# ML estimates for known or invented materials (not first-principles results)

Calculations on In16BiHf15O56 (space group R-3m) with ML-r2SCAN yield a predicted VBM–CBM gap of 0.1 eV.

With ML-r2SCAN+rVV10, we obtain for SrHg₂P₂ (space group P-3m1) a predicted VBM–CBM gap of 0.0 eV.

With ML-r2SCAN+U, we obtain for Ba3LaSmMn9O20 (space group Amm2) (remark: 4f levels left out) a predicted VBM–CBM gap of 0.1 eV.

Calculations on Y₄Co₁₉Ir (space group Imm2) with ML-r2SCAN yield a predicted VBM–CBM gap of 0.0 eV.

Calculations on In₁₅Sn₄Bi₂Sb₃ (space group Imm2) with ML-r2SCAN yield a predicted VBM–CBM gap of 0.0 eV.

With ML-r2SCANh, we obtain for Zn8Ga16Ge8PN31 (space group Cm) a predicted VBM–CBM gap of 2.6 eV.

With ML-r2SCAN+U, we obtain for CrSbMgF₆ (space group C2) a predicted VBM–CBM gap of 1.8 eV.

With ML-r2SCAN, we obtain for ZrGa4Zn (space group P4/nmm) a predicted VBM–CBM gap of 0.0 eV.

With ML-r2SCAN+rVV10, we obtain for Pb₃SnBr₈ (space group R-3m) a predicted VBM–CBM gap of 2.3 eV.

Calculations on HfNbAl (space group Cmmm) with ML-r2SCAN yield a predicted VBM–CBM gap of 0.0 eV.

With ML-r2SCAN, we obtain for Ca4PtO6(O2) (space group P3) a predicted VBM–CBM gap of 0.6 eV.

With ML-r2SCAN, we obtain for BaZnSi3 (space group I4mm) a predicted VBM–CBM gap of 0.0 eV.

With ML-r2SCAN, we obtain for ScHfTiB6 (space group P4/m) a predicted VBM–CBM gap of 0.0 eV.

With ML-r2SCAN, we obtain for Cs₂PtO₃ (space group P6₃/mcm) a predicted VBM–CBM gap of 1.7 eV.

Calculations on BeFeAlS4 (space group P4122) with ML-r2SCAN yield a predicted VBM–CBM gap of 0.5 eV.

With ML-r2SCAN, we obtain for Sc2PdGa9 (space group P4/mmm) a predicted VBM–CBM gap of 0.0 eV.

Calculations on ScZr₂Sb (space group P4mm) with ML-r2SCAN yield a predicted VBM–CBM gap of 0.0 eV.

Calculations on LiBaBiO₃ (space group R-3m) with ML-r2SCAN yield a predicted VBM–CBM gap of 2.9 eV.

Calculations on CaFe₁₂Ge₆ (space group R-3m) with ML-r2SCAN yield a predicted VBM–CBM gap of 0.0 eV.

Calculations on Ga₂Cu₆Ni₃Pd (space group Pmma) with ML-r2SCAN yield a predicted VBM–CBM gap of 0.0 eV.

With ML-r2SCAN, we obtain for Mg₄Ti₃N₄ (space group P-3m1) a predicted VBM–CBM gap of 0.0 eV.

Calculations on Zr2SnAsSe2 (space group P21/m) with ML-r2SCAN yield a predicted VBM–CBM gap of 0.0 eV.

With ML-optB86b-vdW, we obtain for Sm₃NiAlS₇ (space group P6₃) (remark: 4f levels left out) a predicted VBM–CBM gap of 1.1 eV.

With ML-r2SCAN+U, we obtain for Ba3LaTi4O12 (space group P4/mmm) a predicted VBM–CBM gap of 0.0 eV.